ML estimates (not first-principles results):

compound, space group, case, method, remark, result
orthorhombic Rh5GeSi2(010) surface, "Pbam, No. 55", -, ML-DFT (r2SCAN), -, work function 4.65 eV
cubic RbF (100)/orthorhombic ZrGeTe4 (010) interface, -, -, ML-r2SCAN+rVV10 with HSE06 band edges, -, valence offset (film less substrate) -3.19 eV
amorphous Zr0.35La0.24Sr0.21Y0.2O1.57, -, -, ML-r2SCAN+rVV10, a learned potential made the glass, density 5.34 g/cm³
orthorhombic Cu4Nb3Si4(100) surface, "Immm, No. 71", -, ML-DFT (r2SCAN), -, work function 4.67 eV
1L-PtS2/HfN (100), -, -, ML-r2SCAN+rVV10, -, unrelaxed work of separation 2.63 J/m²
trigonal InZn7V16Zr2Hf6, "P3m1, No. 156", -, ML-DFT (r2SCAN), -, phonon-limited resistivity at 300 K 199 μΩ cm
trigonal SrMg2N2 (0001) grown on rhombohedral CaPdF6 (01-12), -, -, ML-r2SCAN+rVV10, this method failed a lab check, work of separation 2.46 J/m²
orthorhombic ordered ZnSe0.5S0.5, "Pna2_1, No. 33", -, ML-DFT (r2SCAN), -, electronic permittivity by r2SCAN 5.85
junction between β-Al0.25Ga1.75O3 and β-Ga2O3 on a (−201) β-Al1.25Ga0.75O3 substrate, -, -, an ML model of a dielectric-dependent hybrid + spin-orbit coupling, this method failed a lab check, electron barrier from the first layer into the second -0.19 eV
monoclinic Ir2RuSr6O12(001) surface, "C2/m, No. 12", -, ML-DFT (r2SCAN), -, surface energy 0.85 J/m2
1L-HfS2/Os (10-10), -, -, ML-r2SCAN+rVV10, -, unrelaxed work of separation 1.88 J/m²
BaZnPF, P4/nmm, "(100) surface, from the bulk band edges", ML-DFT (r2SCAN), -, ionization energy 3.58 eV
Ce, Fm-3m, dilute Al solute, ML-DFT (r2SCAN), -, heat of solution from its element -0.56 eV
rhombohedral PtPm30CaN30, "R-3, No. 148", -, ML-DFT (r2SCAN), -, static dielectric constant 92
UIrSi3, I4mm, (101) surface, ML-DFT (r2SCAN), -, work function 3.47 eV
rhombohedral KRbCuSb2Pd, "R-3m, No. 166", -, ML-r2SCAN+rVV10, -, predicted band gap 0.00 eV